# Estimates from a network trained on simulations (not calculations)

SrCu2GeS4 (P3221, #154), Li_Sr defect, Δμ at the growth limit of lowest defect ΔHf | ML-r2SCAN with HSE06 band edges (remark: further charges may be stable) | defect formation energy at the valence band maximum (q = -1): 1.68 eV
Sr3Al2P4 (C2/c, #15), Dy_Sr defect, Δμ at the growth limit of lowest defect ΔHf | ML-r2SCAN with HSE06 band edges (remark: further charges may be stable) | defect formation energy at the valence band maximum (q = -1): 3.58 eV
Bi2Te2O5(TeO3)2 (P21/c, #14), N_O defect, Δμ at the growth limit of lowest defect ΔHf | ML-r2SCAN with HSE06 band edges (remark: further charges may be stable) | defect formation energy at the valence band maximum (q = -1): 5.00 eV
ordered CdTe0.75S0.25 (Pmn21, #31), O_S defect, Δμ at the growth limit of lowest defect ΔHf | ML-r2SCAN+rVV10 with HSE06 band edges (remark: further charges may be stable) | defect formation energy at the valence band maximum (q = -1): 2.89 eV
MgGa2Se2S2 (R-3m, #166), Br_Se defect, Δμ at the growth limit of lowest defect ΔHf | ML-r2SCAN+rVV10 with HSE06 band edges (remark: further charges may be stable) | defect formation energy at the valence band maximum (q = -1): 3.52 eV
Ca2MgAs2 (Cmc21), Al on Mg's site, in the growth that favours it most | ML-r2SCAN+rVV10 with HSE06 band edges (remark: further charges may be stable) | defect formation energy at the valence band maximum (q = -1): 3.18 eV
CuGaSeS (I212121), interstitial H, in the growth that favours it most | ML-r2SCAN with HSE06 band edges (remark: further charges may be stable) | defect formation energy at the valence band maximum (q = -1): 3.20 eV
ScSiTe3 (P-31m, #162), Th_Te defect, Δμ at the growth limit of lowest defect ΔHf | ML-r2SCAN+rVV10 with HSE06 band edges (remark: further charges may be stable) | defect formation energy at the valence band maximum (q = -1): 4.74 eV
BeTe (F-43m), F on Te's site, in the growth that favours it most | ML-r2SCAN with HSE06 band edges (remark: further charges may be stable) | defect formation energy at the valence band maximum (q = -1): 5.26 eV
HgCd2SeS2 (Cmc21, #36), O_S defect, Δμ at the growth limit of lowest defect ΔHf | ML-r2SCAN+rVV10 with HSE06 band edges (remark: further charges may be stable) | defect formation energy at the valence band maximum (q = -1): 3.10 eV
GePbSe2 (Fd-3m), N on Se's site, in the growth that favours it most | ML-r2SCAN+rVV10 with HSE06 band edges (remark: further charges may be stable) | defect formation energy at the valence band maximum (q = -1): 2.57 eV
MgP2 (P43212, #96), C_P defect, Δμ at the growth limit of lowest defect ΔHf | ML-r2SCAN with HSE06 band edges (remark: further charges may be stable) | defect formation energy at the valence band maximum (q = -1): 3.54 eV
CaGa2Si2O8 (P-1), C on O's site, in the growth that favours it most | ML-r2SCAN with HSE06 band edges (remark: further charges may be stable) | defect formation energy at the valence band maximum (q = -1): 8.23 eV
PbCO3 (Pnma), I on O's site, in the growth that favours it most | ML-r2SCAN with HSE06 band edges (remark: further charges may be stable) | defect formation energy at the valence band maximum (q = -1): 6.36 eV
Sc2Si2O7 (scandium disilicate) (C2/m, #12), As_Si defect, Δμ at the growth limit of lowest defect ΔHf | ML-r2SCAN with HSE06 band edges (remark: further charges may be stable) | defect formation energy at the valence band maximum (q = -1): 5.61 eV
MgZnTe2 (I-42d), Zn vacancy, in the growth that favours it most | ML-r2SCAN+rVV10 with HSE06 band edges (remark: further charges may be stable) | defect formation energy at the valence band maximum (q = -1): 2.49 eV